Surrogate-model predictions

Calculations on R-3m Bi(0001) on Fm-3m BaO(100) with ML-predicted r²SCAN+rVV10 (remark: this method failed a lab check: work of separation) yield an ideal work of separation of 0.37 J/m2.
Calculations on Nb3S4(10-10) [P63/m] on a LaZn(110) [Pm-3m] substrate with ML-predicted r²SCAN+rVV10 yield an ideal work of separation of 1.86 J/m2.
With ML-predicted r²SCAN+rVV10, we obtain for Nb4AlC3(0001) [P63/mmc] on an IrSi(011) [Pnma] substrate an ideal work of separation of 4.23 J/m2.
Calculations on VP(10-10) [P63/mmc] on a Zn(10-10) [P63/mmc] substrate with ML-predicted r²SCAN+rVV10 yield an ideal work of separation of 1.69 J/m2.
Calculations on TiSi2(021) [Cmcm] on a NiSb2(010) [Pnnm] substrate with ML-predicted r²SCAN+rVV10 yield an ideal work of separation of 1.57 J/m2.
Calculations on ZrS2(0001) [P-3m1] on a ZrO2(111) [Fm-3m] substrate with ML-predicted r²SCAN+rVV10 yield an ideal work of separation of 0.45 J/m2.
With ML-predicted r²SCAN+rVV10, we obtain for IrGe4(0001) [P3121] on an Au(100) [Fm-3m] substrate an ideal work of separation of 2.27 J/m2.
With ML-predicted r²SCAN+rVV10, we obtain for NbRu(101) [P4/mmm] on an InSe(0001) [P63/mmc] substrate (remark: this method failed a lab check: work of separation) an ideal work of separation of 1.75 J/m2.
With ML-predicted r²SCAN+rVV10, we obtain for MnPt(110) [P4/mmm] on a SrV2O6(001) [Pnma] substrate (remark: this method failed a lab check: work of separation) an ideal work of separation of 1.06 J/m2.
Calculations on P63/mmc Ti3Al(10-10) on I4/mmm NbPd3(101) with ML-predicted r²SCAN+rVV10 yield an ideal work of separation of 5.02 J/m2.
With ML-predicted r²SCAN+rVV10, we obtain for CdS(10-10) [P63mc] on a Sr2Sn(101) [Pnma] substrate an ideal work of separation of 1.39 J/m2.
With ML-predicted r²SCAN+rVV10, we obtain for Pm-3m LaPb3(111) on I4/mmm Ba2PbO4(112) (remark: this method failed a lab check: work of separation) an ideal work of separation of 1.94 J/m2.